Estimated by a model fitted to DFT

Crystal; Theory; Remark; Result
film of Ba(110) on C(111) (diamond structure); surrogate r2SCAN+rVV10; this method failed its lab check; ideal work of separation (W_sep) 1.2 J m-2
cubic RuAl(110)/hexagonal LaCu₂(101̄1) interface; surrogate r2SCAN+rVV10; -; separation work 3.1 J m-2
Cmcm InVO4(010) on Cccm SrGa2Te4(010); surrogate r2SCAN+rVV10; -; separation work 0.9 J m-2
fluorite-type NiSi₂(110)/β-Mn-type Mo₃Al₂C(110) interface; surrogate r2SCAN+rVV10; -; separation work 3.1 J m-2
Pm-3m NbIr3(111) on P-3m1 SrMg2Bi2(0001); surrogate r2SCAN+rVV10; this method failed a lab check: work of separation; separation work 2.1 J m-2
R-3m Ti5Al2C3(0001) on Fm-3m TbTe(100); surrogate r2SCAN+rVV10; -; separation work 2.1 J m-2
film of Co(0001) on N-ended TaN(0001) (tungsten carbide structure); surrogate r2SCAN+rVV10; this method has passed no lab check, and failed one on pairs that react; ideal work of separation (W_sep) 3.7 J m-2
P4/mmm MnPt(110) on Im-3m Na(110); surrogate r2SCAN+rVV10; -; separation work 1.6 J m-2
Fm-3m Ag(111) on P4/nmm BaHI(001); surrogate r2SCAN+rVV10; this method failed a lab check: work of separation; separation work 0.4 J m-2
α-W(111)/hexagonal Sc₅Ge₃(0001) interface; surrogate r2SCAN+rVV10; -; separation work 4.4 J m-2
tetragonal Mo₅Si₃(110)/cubic V₃Sb(110) interface; surrogate r2SCAN+rVV10; -; separation work 5.4 J m-2
double perovskite Ca₃WO₆(010)/tetragonal Cu₂ZnGeSe₄(001) interface; surrogate r2SCAN+rVV10; -; separation work 0.8 J m-2